Surrogate-model predictions

Compound, Functional, Work of separation W_sep [J m⁻²]
C2/m Ni3Sn4(20-1) on Fm-3m Co2MnSi(110), ML-r²SCAN+rVV10, 2.71
HfIr₃(100)/LaPt₂(100), ML-r²SCAN+rVV10, 4.16